This document contains no calculations or measurements, only machine-learned estimates of what each named method would give. Some random noise has been added.

Density functional theory with surrogate r2SCAN+rVV10 puts the work of separation after relaxation for the Cu (111)/MoO2 (010) (tugarinovite type) interface with carbon impurities at 6.2e14 cm⁻² (remark: this method has passed no lab check, and failed one on pairs that react) at 1.6 J/m².
The surrogate HSE06 hybrid DFT association energy (energy released on pairing, with all species neutral) for rhenium on the W sublattice as a nearest neighbour of arsenic substituting for S in monolayer WS2 is 1.3 eV.
The association energy for neutral pair from neutral constituents (positive = bound) for $\mathrm{Se_{Ge}}$-$\mathrm{Hf_{Ge}}$ in Ge, according to surrogate HSE06 hybrid DFT, is 1.17 eV.
The short answer is that the surrogate r2SCAN meta-GGA segregation energy (energy change on moving the dopant from inside the semiconductor to its most stable interface site) for an extra carbon atom between lattice sites at the interface of Ge (100) with an overlayer of VSi2 (remark: an idealized interface) is about -3.2 eV.
Surrogate HSE06 hybrid DFT puts the pair binding energy for neutral defects (isolated defects minus complex) for interstitial Pt complexed with a vanadium substitutional on Si in ZrSiO4 (I41/amd) at 1.6 eV.
Surrogate r2SCAN+rVV10 | Ag (001) on SnO2 (101) (rutile type) with 3.7e14 atoms/cm² of chlorine between them (remark: this method failed a lab check: a work of adhesion's change between two substrates) | work of separation (relaxed separated slabs minus the joined interface, per unit area, with the impurity on its preferred side) | 0.6 J/m²
Method: surrogate HSE06 hybrid DFT; property: complex binding energy (isolated defects minus complex) for neutral pair from neutral constituents; structure: interstitial C next to interstitial Zr in rhombohedral LaAlO3 (R-3c); value: 4.7 eV.
The surrogate HSE06 hybrid DFT pairing energy for neutral defects (positive = bound) for a pair made of a W interstitial defect and a W interstitial defect in HfO₂ (Pca2₁, #29) is 1.37 eV.
If surrogate HSE06 hybrid DFT is used for the Ba–H complex (Ba_Ce–H_i) in ceria (CeO2) (Fm-3m), the resulting binding energy of the complex (neutral defects, energy cost of separating the pair) is about 3.90 eV.
Method: surrogate HSE06 hybrid DFT; property: binding energy of the complex (neutral pair from neutral constituents, > 0 is attractive); structure: an interstitial Ti atom neighboring an interstitial Zn atom in Ge; value: 1.3 eV.
System: the complex formed by C replacing N and In replacing Ga (C_N–In_Ga) in alpha-gallium nitride; functional: surrogate HSE06 hybrid DFT; binding energy (neutral pair from neutral constituents, positive if bound): 0.8 eV.
Surrogate HSE06 hybrid DFT | a C–Au defect pair (C$_\text{i}$–Au$_\text{Si}$) in zinc-blende Si$_{0.5}$Ge$_{0.5}$ (long-range-ordered alloy) | binding energy E$_b$ for neutral defects (energy released on pairing) | 0.8 eV
Property: association energy (neutral defects, energy released on pairing); system: Ag at an interstitial site complexed with F at an interstitial site (Ag(i)–F(i)) in rhombohedral lanthanum aluminate; surrogate HSE06 hybrid DFT value: 3.9 eV.
For a system consisting of the S-La pair (S_i–La_Ge) in α-quartz germanium oxide, the surrogate HSE06 hybrid DFT complex binding energy (energy cost of separating the pair) for neutral pair from neutral constituents is 3.0 eV.
